| Formula | Symmetry | Case | Functional | Remark | Transition level above valence band (+1/0) [eV] |
|---|---|---|---|---|---|
| UCa2Li3S6 | No. 12 | antisite U on the Ca sublattice (U_Ca) | ML-r2SCAN+rVV10 with HSE06 band edges | further charges may be stable | 2.40 |
| Ba4Sn3O10 | I4/mmm | Er on Ba's site | ML-r2SCAN with HSE06 band edges | further charges may be stable; 4f levels left out | 3.14 |
| C<sub>5</sub>H<sub>3</sub>BrO<sub>2</sub> | P2<sub>1</sub>/c, No. 14 | oxygen monovacancy | ML-r2SCAN with HSE06 band edges | further charges may be stable | 0.30 |
| ZnSn<sub>2</sub>O<sub>5</sub> | Cmcm, No. 63 | tin monovacancy | ML-HSE06 | further charges may be stable | 0.76 |
| NaNb3O8 | Cmcm | Nb vacancy | ML-HSE06 | further charges may be stable | 1.09 |
| Zr3SiBi2OsRu4 | Pc | interstitial Ru | ML-HSE06 | further charges may be stable | 0.42 |
| arsenic tritelluride | P-1, No. 2 | chlorine at the tellurium position | ML-HSE06 | further charges may be stable | 0.60 |
| CuNaAl<sub>2</sub>S<sub>4</sub> | P3, No. 143 | interstitial sulfur | ML-r2SCAN with HSE06 band edges | further charges may be stable | 0.44 |
| zirconium orthosilicate | F-43m, No. 216 | oxygen monovacancy | ML-r2SCAN with HSE06 band edges | further charges may be stable | 2.55 |
| BiSc3O6 | Pbcm | Nb on Bi's site | ML-DD-RSH-CAM | further charges may be stable | 3.31 |
| Ca<sub>4</sub>OS<sub>3</sub> | Pmn2<sub>1</sub>, No. 31 | interstitial hydrogen atom | ML-r2SCAN with HSE06 band edges | further charges may be stable | 2.57 |
| C<sub>22</sub>H<sub>18</sub>O<sub>8</sub>Zn | C2, No. 5 | carbon-on-zinc antisite defect | ML-HSE06 | further charges may be stable | 1.73 |
| K2C3O3N3H | Cmcm | Ba on K's site | ML-DD-RSH-CAM | further charges may be stable | 6.77 |
| La3GaO6 | Cmc21 | Mg on Ga's site | ML-HSE06 | further charges may be stable | 0.38 |
| CaNb<sub>4</sub>HgO<sub>12</sub> | P-1, No. 2 | terbium at the mercury position | ML-r2SCAN with HSE06 band edges | further charges may be stable; 4f levels left out | 3.43 |
| gallium(III) phosphide | Cmc2<sub>1</sub>, No. 36 | sulfur at the phosphorus position | ML-HSE06 | further charges may be stable | 2.17 |